Estimates, from a fitted model

ML-estimated energy gap [eV]:
SnO<sub>0.8</sub>S<sub>0.2</sub> = 1.1
magnesium gallium germanide Mg<sub>4</sub>Ga<sub>8</sub>Ge<sub>15</sub> = 0.52
BaV<sub>2</sub>SeS<sub>8</sub> = 1.4
copper zirconium selenide Cu<sub>2</sub>ZrSe<sub>3</sub> = 0.9
titanium silver lead oxide TiAg<sub>2</sub>PbO<sub>5</sub> (#71) = 1.9
lanthanum molybdenum sulfide La<sub>2</sub>MoS<sub>5</sub> = 1.1
FePSi = 0.50
zinc magnesium selenide Zn<sub>0.54</sub>Mg<sub>0.46</sub>Se = 3.4
SnCu<sub>2</sub>GeSe<sub>4</sub> = 1.2
Si0.2N1.8H8PtCl6 = 2.5
InP<sub>0.93</sub>Sb<sub>0.07</sub> = 1.2
CdAg<sub>2</sub>(PSe<sub>3</sub>)<sub>2</sub> = 2.0
CsLaSe2 = 3.2
Co<sub>2</sub>P<sub>3</sub>Br = 0.69
Ba2In6Se11 = 2.1
FeTa<sub>2</sub>NO<sub>5</sub> = 1.6